Estimated by a model fitted to DFT

cubic gallium antimonide (110) with an orthorhombic Pd3B(001) overlayer | ML-predicted r²SCAN+rVV10 (remark: this method failed a lab check: work of separation) | work of separation (WoS) 1.89 J m-2